Machine-learning estimates, not calculations

estimated HSE06 gives the interstitial Ta atom in the +3 charge state in zinc-blende GaP an activation energy for migration of 1.91 eV.
surrogate r2SCAN predicts that Bi on Ti moving with a neighbouring V_Ti in TiC (rock-salt) has a migration barrier of 5.31 eV.
surrogate HSE06 predicts that interstitially diffusing Pt [+1] in zinc-blende BAs has a migration barrier of 1.28 eV.
surrogate r2SCAN predicts that I substituting O and migrating via a O vacancy in charge state +1 in TiO2 in P42/mnm (rutile) has an activation energy for migration of 2.67 eV.